Surrogate-model predictions

We ran surrogate HSE06 on substitutional Ag on the C sublattice next to Pt at a C site in 4H-SiC and found that its binding energy (positive if they attract) (Fermi level at the conduction band's bottom) is 0.05 eV.
We ran ML-HSE06 on Ti occupying one Hf site adjacent to interstitial Ni in monoclinic HfO2 and found that its neutral complex dissociation energy is 0.58 eV.
When one Cu atom in an interstitial position adjacent to an extra C atom between lattice sites in α-Al2O3 in R-3c is calculated with ML-estimated HSE06, the pair binding energy at total charge -1 is 2.16 eV.
When the nearest-neighbour pair of the B-on-Si substitution and As at a site normally held by O in alpha-quartz SiO2 is calculated with surrogate HSE06, the binding energy for As_O(-1) + B_Si(-1) → As_O–B_Si(-2) is -0.73 eV.
We ran ML-HSE06 on Ge on Ga's site next to interstitial Ni in wurtzite GaN in P63mc and found that its binding energy of the +2 complex is -0.61 eV.
When substitutional Sn on the Al site paired with an extra Be atom between lattice sites at nearest-neighbour distance in w-AlN is calculated with surrogate HSE06, the fixed-charge binding energy (q = +1) is 1.1 eV.
When B on Hf's site next to Ca on Hf's site in HfZrO4 in Pc (an ordered alloy) is calculated with ML-HSE06, the binding energy of the pair in charge state -3 is 0.2 eV.
We ran ML-estimated HSE06 on the Cd_In-V_O complex in bixbyite In2O3 and found that its binding energy (Fermi level at the host's own trapped hole's level) is 0.3 eV.